Surrogate-model predictions

estimated HSE06 run on baddeleyite-type hafnium(IV) oxide, Mg incorporated on the Hf sublattice next to vanadium in an interstitial position (remark: shallow levels aren't counted) finished: (2-/3-) triple acceptor level above the valence band = 5.46 eV
ML-estimated HSE06 run on elemental silicon, Ag-Li pair (Ag_Si–Li_i) (remark: shallow levels aren't counted) finished: (0/-) acceptor level above the valence band = 0.77 eV
ML-HSE06 run on monoclinic zirconium(IV) oxide, Ba-F pair (Ba_Zr–F_i) (remark: shallow levels aren't counted) finished: (0/-) acceptor level above the valence band = 0.97 eV
ML-estimated HSE06 run on alpha-Al2O3 in R-3c, F on O's site next to Sn on Al's site (remark: shallow levels aren't counted) finished: (2+/0) transition level above the valence band = 4.84 eV
ML-HSE06 run on 4H-carborundum, Ru-Si pair (RuSi–SiC) (remark: shallow levels aren't counted) finished: (0/-) acceptor level above the valence band = 2.4 eV
ML-HSE06 run on β-Ga2O3 in C2/m, S on O's site next to interstitial O (remark: shallow levels aren't counted) finished: (4+/2+) transition level above the valence band = 1.24 eV
ML-estimated HSE06 run on MgO in Fm-3m, Be on Mg's site next to Zn on Mg's site (remark: shallow levels aren't counted) finished: (+/0) donor level above the valence band = 1.11 eV
ML-estimated HSE06 run on zinc monoxide, Ag-K pair (Ag_Zn–K_i) (remark: shallow levels aren't counted) finished: (+/0) donor level above the valence band = 0.66 eV
surrogate HSE06 run on zircon-type ZrSiO4, Ca-Li pair (CaSi–LiSi) (remark: shallow levels aren't counted) finished: (+/0) donor level above the valence band = 1.19 eV
estimated HSE06 run on quartz-type germanium(IV) oxide, Mg-Sn pair (MgGe–SnGe) (remark: shallow levels aren't counted) finished: (0/-) acceptor level above the valence band = 2.73 eV
ML-HSE06 run on low quartz (silicon(IV) oxide), Br-Ge pair (BrO–GeSi) (remark: shallow levels aren't counted) finished: (0/-) acceptor level above the valence band = 5.52 eV
ML-estimated HSE06 run on InGaZnO4 in P2/m, Al on Ga's site next to P on Zn's site, an ordered alloy (remark: shallow levels aren't counted) finished: (3+/+) transition level above the valence band = 2.29 eV
surrogate HSE06 run on tetragonal strontium titanium trioxide, Ag-Cl pair (AgTi–ClO) (remark: shallow levels aren't counted) finished: (2+/+) double donor level above the valence band = 0.37 eV
ML-estimated HSE06 run on β-trisilicon tetranitride, Mg-N pair (Mg_Si–N_i) (remark: shallow levels aren't counted) finished: (3-/5-) transition level above the valence band = 4.73 eV
surrogate HSE06 run on hafnon (hafnium(IV) silicate), B-W pair (BSi–WHf) (remark: shallow levels aren't counted) finished: (0/-) acceptor level above the valence band = 4.15 eV
ML-HSE06 run on hafnium zirconate in #7, vacancy-Cu pair (V_Hf–Cu_i), an ordered alloy (remark: shallow levels aren't counted) finished: (2-/3-) triple acceptor level above the valence band = 3.45 eV